## Ga3Al on amorphous HfO2 with 7 O/nm² between them
ML-r2SCAN results
remark: a learned potential made the glass; this method failed a lab check
WF_eff: 4.04 eV

## Pt3Cr on amorphous HfO2
ML-r2SCAN results
remark: a learned potential made the glass; this method failed a lab check
WF_eff: 4.80 eV

## Ru3Sb/Al2O3 interface, with 4.5 O/nm² at the interface
ML-r2SCAN results
remark: a learned potential made the glass; this method failed a lab check
WF_eff: 5.32 eV

## Ba3Nb/Al2O3 interface
ML-r2SCAN results
remark: a learned potential made the glass; this method failed a lab check
WF_eff: 3.26 eV